## CaSrBa$_2$S$_4$ (Pmc2$_1$, #26)
ML-r2SCAN+rVV10 shifted to the HSE06 gap results
long-wavelength refractive index: 2.11